# A fitted model's guesses for known or invented materials (not calculations)

When amorphous As21Sb6Ge17Se56 is calculated with ML-r²SCAN+D3 (remark: a learned potential made the glass), the formation energy is -0.10 eV per atom. When Lu2O2Se [I4/mmm] is calculated with ML-r2SCAN meta-GGA, the clamped-ion permittivity ε_∞ computed with the r2SCAN functional is 5.75. We ran ML-r²SCAN+U+rVV10 on CoWSe2S2 [P-6m2] (remark: without LO-TO splitting) and found that its ω_max(Γ) is 417 cm^-1. When Dy on Zn's site in Zn4Si2Hg2TeSeS6 [I222] is calculated with ML-DD-RSH-CAM (remark: further charges may be stable; 4f levels left out), the (+1/0) donor level above the valence band is 2.04 eV. We ran ML-r2SCAN meta-GGA on a neutral Fe vacancy in La2GaFe2B [Pnma] (Fe-rich) and found that its defect formation energy is 0.79 eV. We ran ML-r²SCAN+rVV10 with HSE06 band edges on Fm-3m Pd(111) on P-3m1 CaMg2Bi2(0001) (remark: this method failed a lab check) and found that its n-type Schottky barrier is 0.59 eV. We ran ML-HSE06+SOC on the interface of GaAsSb (93.75% Sb) with In0.25Al0.75As0.375Sb0.625 on a (001) InP substrate (remark: this method failed a lab check) and found that its valence band offset (GaAs0.0625Sb0.9375 relative to In0.25Al0.75As0.375Sb0.625) is 0.53 eV. When Ti3W4B8 [Imm2] is calculated with ML-r2SCAN meta-GGA, the Drude plasma energy ħΩ_p is 3.62 eV. We ran ML-r2SCAN meta-GGA on Nb4ZnGaC2 [Amm2] and found that its formation enthalpy is -0.51 eV per atom. When amorphous Zn72Lu21Si7 oxide is calculated with ML-r²SCAN+rVV10 (remark: a learned potential made the glass), the mass density is 6.33 g/cm3. We ran ML-r²SCAN+rVV10 on C11H9NO2Se [P-1] and found that its m_e* is 5.1 m_e. When amorphous 50Ga2O3–50La2O3 (mol%) is calculated with ML-r²SCAN+rVV10 (remark: a learned potential made the glass), the mass density is 5.76 g/cm3. We ran ML-r²SCAN+rVV10 with HSE06 band edges on the Ti (0001) [P63/mmc]/Pb2ZrTiO6 (110) [I4mm] [perovskite (100)] contact (remark: this method failed a lab check) and found that its n-type Schottky barrier is 0.30 eV. When the (0001) surface of Au8Cu3Ag5 [R-3m] is calculated with ML-RPBE, the adsorption energy of atomic oxygen at the GGA-RPBE level is 2.30 eV. We ran ML-r²SCAN+rVV10 on amorphous Ge69Sr31 oxide (remark: a learned potential made the glass) and found that its Young's modulus is 59 GPa. We ran ML-r2SCAN meta-GGA on the (0001) surface of BeGa2SiN4 [P3m1] (from the bulk band edges) and found that its E_vac − E_VBM is 5.54 eV. When YRh2Bi2 [P21/m] is calculated with ML-r2SCAN meta-GGA, the Drude plasma energy ħΩ_p is 3.39 eV. We ran ML-r2SCAN meta-GGA on Na2Zn3 [P4/nmm] and found that its estimated electronic band gap is 0.00 eV. When a Sc3RuC4 contact on Si (110), with Er segregation is calculated with ML-r²SCAN with HSE06 band edges (remark: this method failed a lab check; 4f levels left out), the n-type Schottky barrier is 0.33 eV. When BaCa4Sn2S4 [P21/m] is calculated with ML-r2SCAN meta-GGA, the compression modulus is 44.1 GPa. We ran an ML model of a learned potential on amorphous As33Ge13Te6S48 and found that its mass density is 3.30 g/cm3. We ran ML-DFT (PBEsol) on the (131) surface of Mn3Te [Cmcm] and found that its work function is 4.10 eV. When Mg3FeRh4 [Pmmm] is calculated with ML-r2SCAN meta-GGA, the Drude plasma energy ħΩ_p is 4.78 eV. We ran ML-r2SCAN meta-GGA on amorphous Al51Hf39Zr10 oxide (remark: a learned potential made the glass) and found that its ε_s is 14.3.